Task: estimate the ML-r2SCAN result for Ta with K in solid solution (500 K).
Answer: free energy of segregation to grain boundaries -1.78 eV